Estimates for ideal, clean interfaces

cubic Pb(111) grown on cubic CoSi(110) was studied in estimated r²SCAN+rVV10, where its work of interfacial separation equals 1.6 J/m².
rhombohedral Y2C(0001) grown on tetragonal NbAs(001) was studied in estimated r²SCAN+rVV10, where its work of interfacial separation equals 2.8 J/m².